Compound & Symmetry & Case & Method & Remark & Result \\
\hline
glassy Zn–Si–W–Sn–O (14.4 at.% Zn, 13.4 at.% Si, 6.1 at.% W, 2.2 at.% Sn and 63.9 at.% O) & - & - & ML-r2SCAN meta-GGA & a learned potential made the glass & static dielectric constant ε$_{0}$ 8.3 \\
monoclinic TiTaNb$_{3}$ intermetallic & No. 12 & - & ML-r2SCAN meta-GGA & - & intraband plasma frequency 5.11 eV \\
Pb3Zr on amorphous HfO2 & - & - & ML-r2SCAN meta-GGA & a learned potential made the glass; this method failed a lab check & effective work function of the metal on the dielectric 3.80 eV \\
baghdadite (Ca$_{3}$O$_{9}$Si$_{2}$Zr) & - & (010) facet & ML-r2SCAN meta-GGA & - & surface energy σ 1.16 J/m2 \\
tetragonal beryllium cobalt phosphide Be$_{2}$CoP$_{2}$ (100) & No. 115 & - & ML-r2SCAN meta-GGA & - & surface energy σ 0.88 J/m2 \\
Os(0001) deposited on β-gallia-type Ga$_{2}$O$_{3}$(010) & - & - & ML-r²SCAN+rVV10 with HSE06 band edges & - & Schottky barrier Φ$_{n}$ 1.16 eV \\
Ta3BIn & R-3 & (01-12) surface & ML-r2SCAN meta-GGA & - & electron work function 4.26 eV \\
La2Sn3 & Cmcm & - & ML-r2SCAN meta-GGA & - & elastic shear modulus 28.2 GPa \\
K2InNpO6 & Fm-3m & (110) surface, from the bulk band edges & ML-HSE06 hybrid DFT & - & valence band maximum below the vacuum level 7.45 eV \\
Zn4PSeSBr & I-4 & P vacancy & ML-r²SCAN with HSE06 band edges & further charges may be stable & E(0/-) - E$_{VBM}$ 1.84 eV \\
ML Sb$_{2}$Te$_{3}$ on a Re(0001) electrode & - & - & ML-r²SCAN+rVV10 & - & unrelaxed separation energy per unit area 1.78 J/m2 \\
orthorhombic calcium scandium gallium sulfide CaScGaS$_{4}$ (001) & No. 62 & - & ML-r2SCAN meta-GGA & - & valence band maximum below the vacuum level 6.25 eV \\
InAlO3 & P63/mmc & Si on Al's site & ML-HSE06 hybrid DFT & further charges may be stable & E(+/0) - E$_{VBM}$ 4.08 eV \\
MnMg2Zn3 & Cmmm & - & ML-r2SCAN meta-GGA & - & formation enthalpy -0.08 eV per atom \\
Ca3Ag2 & P4/mbm & - & ML-r2SCAN meta-GGA & - & intraband plasma frequency 3.81 eV \\
tetragonal FeRh$_{8}$ intermetallic & No. 139 & neutral Rh monovacancy (VRh), Rh-rich & ML-r2SCAN meta-GGA & - & ΔE$_{f}$ 1.76 eV \\